Surrogate-model predictions for materials that may not exist (not simulated directly).

Formula & Space group & Case & Method & Remark & Result \\
\hline
Al$_3$Zn gate electrode on amorphous HfSiO$_4$ & - & - & ML-r²SCAN & a learned potential made the glass; this method failed a lab check & EWF 3.92 eV \\
Pb2Cu3InO7 & Pmmm & neutral Pb vacancy, Pb-rich & ML-r²SCAN & - & formation enthalpy 3.41 eV \\
Al0.5Ga0.5N/In0.1875Al0.8125N on GaN(0001) & - & - & ML-HSE06 with spin–orbit coupling & this method failed a lab check & conduction-band edge of In$_{0.1875}$Al$_{0.8125}$N above that of Al$_{0.5}$Ga$_{0.5}$N -0.28 eV \\
HBF$_4$ & Pnma, no. 62 & - & ML-HSE06 & - & static ε$_r$ 4.36 \\
amorphous Sr$_{0.6}$Si$_{0.4}$O$_{1.4}$/GaN stack & - & - & ML-r²SCAN with hybrid band edges & a learned potential made the glass; this method failed a lab check & CBO (Sr$_{0.6}$Si$_{0.4}$O$_{1.4}$ minus GaN) 2.27 eV \\
Sr3Ru2O3S4 & P63 & - & ML-r²SCAN & - & hole effective mass 3.3 mₑ \\
LaGaO3/Sr0.5Ca0.5ZrO3 on PbHf0.25Sn0.75O3(001) & - & - & an ML model of a dielectric-dependent hybrid with spin–orbit coupling & this method failed a lab check & conduction-band edge of Sr$_{0.5}$Ca$_{0.5}$ZrO$_3$ above that of LaGaO$_3$ 0.18 eV \\
Zr3NiCd2Se & Fd-3m & - & ML-r²SCAN & - & shear modulus of elasticity 50 GPa \\
crystalline HfBeN2 on amorphous Al2O3 & - & - & ML-r²SCAN & a learned potential made the glass & unrelaxed work of separation 2.18 J m-2 \\
Ca2MgVO5 & Cm & - & ML-r²SCAN+U & - & CBM effective mass 3.5 mₑ \\
magnesium aluminum sulfide (MgAl$_2$S$_4$) & Fd$\bar{3}$m, no. 227 & (100) facet & ML-r²SCAN+D4 & - & E$_{surf}$ 0.68 J m-2 \\
Ta$_4$SiSe$_8$ & P$\bar{6}$m2, no. 187 & (11$\bar{2}$1) facet & ML-r²SCAN & - & electron work function 4.84 eV \\
amorphous B1O1.71Be0.19 on monolayer MoS2 & - & - & ML-r²SCAN with hybrid band edges & a learned potential made the glass; this method failed a lab check & CBO (B$_1$O$_{1.71}$Be$_{0.19}$ minus MoS$_2$) 3.58 eV \\
lanthanum rhodium palladium silicide (LaRhPdSi$_2$) & P4/nmm, no. 129 & - & ML-r²SCAN & - & predicted electronic band gap 0.00 eV \\
rubidium calcium bromide (Rb$_6$CaBr$_8$) & Fm$\bar{3}$m, no. 225 & - & ML-HSE06 & - & enthalpy of formation -1.95 eV atom⁻¹ \\